To the reader: each result here is what a machine-learned model estimates the named functional would give, not a calculation or measurement. Some random noise has been added.

With the ML-estimated DFT-HSE06 functional, the binding energy E_b (isolated defects minus complex) for neutral pair from neutral constituents for a beryllium dopant on a germanium site paired with the cobalt interstitial (Be_Ge–Co_i) in zinc-blende Si0.5Ge0.5 (F-43m, ordered alloy structure) works out to 1.86 eV.
For a pair made of a substitutional Ta atom and a substitutional vanadium atom in diamond cubic silicon, ML-estimated DFT-HSE06 gives the binding energy (positive if they attract) (between neutral defects) as about 2.4 eV.
The complex binding energy for neutral pair from neutral constituents (positive means attraction) obtained with ML-estimated DFT-HSE06 for a sodium–manganese defect pair (Naᵢ–Mn_Si) in silicon (Si) is 1.64 eV.
Property: binding energy of the added interstitial; system: an extra lithium atom between lattice sites held at the PV cluster in diamond cubic Si (Fd-3m) (remark: all defects neutral); ML-estimated DFT-HSE06 value: about 1.85 eV.
If you need the sequential binding energy (energy with which the preformed neutral cluster holds one further neutral interstitial) for the complex formed when an interstitial molybdenum atom joins a complex of one vacancy and four S on adjoining lattice sites in diamond-cubic germanium (#227), ML-estimated DFT-HSE06 gives 2.16 eV.
For the Ptᵢ-C(Si) complex in zinc-blende Si₀.₅Ge₀.₅ (alloy in an ordered configuration), the ML-estimated DFT-HSE06 E_bind for neutral defects (positive if bound) is 0.3 eV.
The predicted binding energy (positive if they attract) (between neutral defects) for interstitial Ru next to interstitial vanadium in diamond cubic Si (Fd-3m), using ML-estimated DFT-HSE06, is 1.0 eV.
For the interstitial-to-cluster binding energy for interstitial hafnium trapped by a dopant-vacancy complex of composition Zn2V in diamond cubic Si (remark: all defects neutral), the ML-estimated DFT-HSE06 value is 3.2 eV.
ML-estimated DFT-HSE06 predicts the interstitial trapping energy for one tungsten atom in an interstitial position attached to a complex of one vacancy and two B on adjoining lattice sites in diamond cubic silicon (remark: all defects neutral) to be 4.0 eV.
With the ML-estimated DFT-HSE06 functional, the binding energy of the added interstitial for the defect in Ge (germanium) made by adding one palladium atom in an interstitial position to the AsV cluster (remark: all defects neutral) works out to 3.3 eV.
For the Cr_i–Pt_Ge complex in Ge, ML-estimated DFT-HSE06 gives the binding energy (positive if they attract) (between neutral defects) as about 1.7 eV.
